Learned estimates of DFT results for materials that may not exist

ML-r²SCAN predicts that Mn2InGa9Co2W [#194] has a ħω_p of 2.3 eV.
ML-r²SCAN predicts that La2Pt6Ti [#164] has a ħω_p of 3.4 eV.
ML-r²SCAN gives YTa2Co9 [#166] a ħω_p of 2.6 eV.
ML-r²SCAN gives Sc3TiAl8 [#160] a ħω_p of 2.8 eV.
ML-r²SCAN predicts that Sr2MgBi [#123] has a ħω_p of 3.1 eV.
ML-r²SCAN gives Ba3Mg2Ag7 [#166] a ħω_p of 3.5 eV.
ML-r²SCAN predicts that CuSc2Ti8N8 [C2] has a ħω_p of 2.6 eV.
ML-r2SCAN+rVV10 predicts that SrZrTe2 [Pcca] has a ħω_p of 1.1 eV.
ML-r²SCAN gives LaPtNb2 [#63] a ħω_p of 3.7 eV.
ML-r²SCAN gives V2CrGa2 [#127] a ħω_p of 1.8 eV.
ML-r²SCAN gives Sc8Ag2Zn [P3m1] a ħω_p of 1.3 eV.
ML-r²SCAN predicts that NbVMnPd9 [R3m] has a ħω_p of 2.8 eV.